{"compound": "YCoTi", "space_group": "Pnma", "system": "Co and Ti on each other's sites, charge: 0", "method": "ML-r2SCAN", "E_f (close antisite pair) [eV]": 1.50}
{"compound": "Bi₂S₂O", "space_group": "R3̄m, No. 166", "system": "Bi_S + S_Bi antisite pair, charge: 0", "method": "ML-r2SCAN+rVV10", "E_f (close antisite pair) [eV]": 2.90}
{"compound": "LaSc₃S₆", "space_group": "C2, No. 5", "system": "La_Sc + Sc_La antisite pair, charge: 0", "method": "ML-r2SCAN", "E_f (close antisite pair) [eV]": 1.09}
{"compound": "copper(II) tantalate", "space_group": "Pbcn, No. 60", "system": "Cu_Ta + Ta_Cu antisite pair, charge: 0", "method": "ML-r2SCAN", "E_f (close antisite pair) [eV]": 1.57}
{"compound": "Sr₂FeF₆", "space_group": "P2₁/c, No. 14", "system": "Sr_Fe + Fe_Sr antisite pair, charge: 0", "method": "ML-r2SCAN+U", "E_f (close antisite pair) [eV]": 1.19}
{"compound": "LaPtO₄", "space_group": "P2₁/c, No. 14", "system": "Pt_La + La_Pt antisite pair, charge: 0", "method": "ML-r2SCAN", "E_f (close antisite pair) [eV]": 3.75}
{"compound": "KNa₂P₃O₉", "space_group": "P1̄, No. 2", "system": "Na_O + O_Na antisite pair, charge: 0", "method": "ML-r2SCAN", "E_f (close antisite pair) [eV]": 3.59}
{"compound": "Tb4Sb3", "space_group": "I-43d", "system": "Tb and Sb on each other's sites, charge: 0", "method": "ML-r2SCAN+rVV10", "E_f (close antisite pair) [eV]": 4.62}
{"compound": "gallium telluride", "space_group": "Fm3̄m, No. 225", "system": "Te_Ga + Ga_Te antisite pair, charge: 0", "method": "ML-r2SCAN+rVV10", "E_f (close antisite pair) [eV]": 1.52}
{"compound": "zinc germanium arsenide", "space_group": "I4̄2d, No. 122", "system": "Ge_Zn + Zn_Ge antisite pair, charge: 0", "method": "ML-r2SCAN", "E_f (close antisite pair) [eV]": 0.89}
{"compound": "Sc4V2Si5", "space_group": "Ibam", "system": "Sc and V on each other's sites, charge: 0", "method": "ML-r2SCAN", "E_f (close antisite pair) [eV]": 1.40}
{"compound": "Ca₆LaZn₂", "space_group": "C2/m, No. 12", "system": "Zn_La + La_Zn antisite pair, charge: 0", "method": "ML-r2SCAN", "E_f (close antisite pair) [eV]": 1.15}
{"compound": "NiMnSe₂", "space_group": "P3̄m1, No. 164", "system": "Ni_Se + Se_Ni antisite pair, charge: 0", "method": "ML-r2SCAN+rVV10", "E_f (close antisite pair) [eV]": 4.60}
{"compound": "Th₈Co₃PtSe₄", "space_group": "R3̄m, No. 166", "system": "Co_Pt + Pt_Co antisite pair, charge: 0", "method": "ML-r2SCAN+rVV10", "E_f (close antisite pair) [eV]": -0.07}
{"compound": "Cu₂HfTe₃", "space_group": "C2/m, No. 12", "system": "Cu_Hf + Hf_Cu antisite pair, charge: 0", "method": "ML-r2SCAN", "E_f (close antisite pair) [eV]": 2.01}
{"compound": "Ho7Sc7CrSi10", "space_group": "I4/mmm", "system": "Ho and Sc on each other's sites, charge: 0", "method": "ML-r2SCAN", "E_f (close antisite pair) [eV]": 0.19}
{"compound": "Si3S4", "space_group": "R3", "system": "Si and S on each other's sites, charge: 0", "method": "ML-r2SCAN+rVV10", "E_f (close antisite pair) [eV]": 3.67}
{"compound": "CsZn4(BO3)3", "space_group": "P2/c", "system": "B and Zn on each other's sites, charge: 0", "method": "ML-r2SCAN", "E_f (close antisite pair) [eV]": 2.05}
{"compound": "YTa6FeSi4", "space_group": "Pmma", "system": "Fe and Si on each other's sites, charge: 0", "method": "ML-r2SCAN", "E_f (close antisite pair) [eV]": 1.39}
{"compound": "CsAuGeS₄", "space_group": "P4₂/mnm, No. 136", "system": "Ge_Cs + Cs_Ge antisite pair, charge: 0", "method": "ML-r2SCAN", "E_f (close antisite pair) [eV]": 3.62}
{"compound": "Y8AlIr12Pd12", "space_group": "C2/m", "system": "Y and Pd on each other's sites, charge: 0", "method": "ML-r2SCAN", "E_f (close antisite pair) [eV]": 1.77}
{"compound": "Co₃Al₂B₂", "space_group": "P2/m, No. 10", "system": "B_Al + Al_B antisite pair, charge: 0", "method": "ML-r2SCAN", "E_f (close antisite pair) [eV]": 3.16}
{"compound": "Ba2RhO5", "space_group": "Pnma", "system": "O and Ba on each other's sites, charge: 0", "method": "ML-r2SCAN", "E_f (close antisite pair) [eV]": 5.76}
{"compound": "PZn", "space_group": "P63/mmc", "system": "P and Zn on each other's sites, charge: 0", "method": "ML-r2SCAN", "E_f (close antisite pair) [eV]": 2.39}